## Cu3Au(111)/1L-SnSe2 contact
ML-r²SCAN+rVV10 with HSE06 band edges results
remark: this method failed a lab check
φ_Bn: 0.00 eV

## TlCdPd6PtAu5 (P4/nmm)
ML-r2SCAN meta-GGA results
plasma energy: 4.81 eV

## double perovskite calcium magnesium tungstate, Mo_Mg defect
ML-r²SCAN with HSE06 band edges results
remark: further charges may be stable
(0/+1) CTL above the VBM: 4.16 eV

## calcium triphosphide (CaP3) (C2/m), Ca vacancy (Vac_Ca) diffusion, path: the easiest
ML-r²SCAN on a learned potential's paths results
migration barrier E_m: 0.93 eV